Machine-learning estimates, not calculations

Q: What does ML-hybrid DFT (HSE06) give for a defect pair of the Li interstitial and the vanadium interstitial in ferroelectric orthorhombic hafnium oxide (remark: shallow levels aren't counted)?
A: The transition level above valence band (-3/-4) is 5.93 eV.

Task: estimate the estimated hybrid DFT (HSE06) result for a defect pair of C incorporated on the S sublattice and Ca incorporated on the Mo sublattice in molybdenite (molybdenum disulfide) (P63/mmc, No. 194) (remark: shallow levels aren't counted).
Answer: transition level above valence band (0/-1) 0.64 eV

Task: estimate the ML-estimated hybrid DFT (HSE06) result for Sr on Al's site next to W on Al's site in alpha-Al2O3 (R-3c) (remark: shallow levels aren't counted).
Answer: transition level above valence band (+1/0) 3.9 eV

Task: estimate the surrogate hybrid DFT (HSE06) result for a defect pair of P incorporated on the Ga sublattice and the C interstitial in wurtzite gallium nitride (P63mc, No. 186) (remark: shallow levels aren't counted).
Answer: transition level above valence band (+1/0) 2.39 eV